Estimates, from a fitted model

For each compound: ML-estimated elastic modulus E [GPa]; ML-estimated thermal conductivity λ [W/(m K)]; ML-estimated volume per atom [Å³]; ML-estimated ΔH_f [eV per atom]; ML-estimated Debye temperature [K]
Mn$_{5}$Si$_{0.14}$P$_{0.86}$B$_{2}$, 283 11.5 10.02 -0.46 584
ScZrNbVTiC$_{5}$, 390 16.6 11.35 -0.8 708
Al0.58Ga0.42BMo, 349 26.6 11.71 -0.43 618
Sr8Mn2CoN8, 84 1.73 19.07 -0.8 305
HfNbTaTiMoC$_{5}$ (Fm$\bar{3}$m, no. 225), 477 15.9 11.14 -0.75 642
Hf$_{0.39}$Ti$_{0.61}$As, 175 7.5 18.37 -1.0 353
Rb$_{2}$Bi$_{8}$Te$_{13}$, 39.4 0.75 35.4 -0.32 145
CuGeN2, 189 22.6 11.16 0.08 499